# Output of a DFT surrogate for materials that may not exist (not first-principles results)

ZnO/Al$_{0.5625}$Ga$_{0.4375}$N heterojunction grown on Cd$_{0.25}$Zn$_{0.75}$O(0001) by ML-HSE06 + spin-orbit coupling (remark: this method failed a lab check) => valence band offset (first layer relative to the second layer) 0.2 eV
CdS0.1875Se0.8125/Al0.5625Ga0.4375Sb on GaSb(110) by ML-HSE06 + spin-orbit coupling (remark: this method failed a lab check) => valence band offset (first layer relative to the second layer) -1.4 eV